Surrogate-model predictions

Fm-3m Ir(100) on P-6m2 TaN(10-10) was studied in ML-predicted r2SCAN+rVV10, where its work of separation equals 3.34 J/m². Within ML-predicted r2SCAN+rVV10, Ti8C5(01-15) (R-3m)/HoRh(100) (Pm-3m) is found to have a work of separation of 3.96 J/m². Within ML-predicted r2SCAN+rVV10, P4/mbm Hf3Ge2(110) on I4/mmm TiGa3(112) is found to have a work of separation of 3.15 J/m². Within ML-predicted r2SCAN+rVV10, NaNO3(11-20) (R-3c)/MoS2(0001) (R3m) is found to have a work of separation of 0.21 J/m².